Values estimated by a neural network for possibly hypothetical materials (not simulated directly).

crystal  theory  valence offset (film less substrate) [eV]
P4₂/nmc HfO₂(001)/Pna2₁ CdP₂(100) interface  ML-r²SCAN+rVV10 with HSE06 band edges  -3.60
R-3m NaHF₂(01-12)/R-3 SbI₃(0001) interface, coincidence cell 2  ML-r²SCAN+rVV10 with HSE06 band edges  -3.74
Pmc2₁ AlInN₂(010) [wurtzite (10-10)]/I4/mmm K₂HgO₂(001) interface  ML-r²SCAN+rVV10 with HSE06 band edges  1.10
P6₃mc CdS(11-20)/F-43m GaP(110) interface  ML-r²SCAN+rVV10 with HSE06 band edges  -0.99
I4/mmm Bi2O2Te(101) on R-3c Al2O3(0001)  ML-r²SCAN+rVV10 with HSE06 band edges  2.64
Fm-3m MgS(100)/Fm-3m CaSe(100) interface  ML-r²SCAN+rVV10 with HSE06 band edges  -0.74
P42/mnm MgSb2O6(100) on Pm-3m BaSnO3(100), fit 2  ML-r²SCAN+rVV10 with HSE06 band edges  -0.60
Pnma BaCO₃(001)/P-42₁m AgYTe₂(100) interface  ML-r²SCAN+rVV10 with HSE06 band edges  -0.08
Fm-3m NaCl(110)/Fd-3m Si(100) interface, coincidence cell 2  ML-r²SCAN+rVV10 with HSE06 band edges  -4.21
P63/mmc BN(0001) on I-42d CuInS2(110)  ML-r²SCAN+rVV10 with HSE06 band edges  -1.15
F-43m GaP(110) on P63mc BeO(0001)A  ML-r²SCAN+rVV10 with HSE06 band edges  3.83
Pm-3m BaSnO₃(100)/C2/c Nb₂O₅(001) interface, coincidence cell 3  ML-r²SCAN+rVV10 with HSE06 band edges  0.68